Task: estimate the ML-r²SCAN+rVV10 result for Rb4Ga13 (space group R-3m).
Answer: shear modulus 25.8 GPa

Q: What does ML-r²SCAN give for Tb3NdO4F4 (space group P-3m1)?
A: The shear modulus is 67 GPa.

Q: What does ML-GGA-PBEsol give for trigonal Ca7BaBi (space group P3m1)?
A: The shear modulus is 9.2 GPa.

Task: estimate the ML-r²SCAN result for orthorhombic MoZr5 (space group Cmmm).
Answer: shear modulus 34.8 GPa

Q: What does ML-r²SCAN give for hexagonal Mg6Cu6Zn (space group P6/mmm)?
A: The shear modulus is 40.3 GPa.

Q: What does ML-r²SCAN give for orthorhombic RbPt2AuS4 (space group Cmcm)?
A: The shear modulus is 13.5 GPa.

Task: estimate the ML-r²SCAN+U result for monoclinic MgFe4V2O12 (space group Cm).
Answer: shear modulus 48.0 GPa

Task: estimate the ML-r²SCAN result for orthorhombic SrCa2Au4 (space group Immm).
Answer: shear modulus 20.5 GPa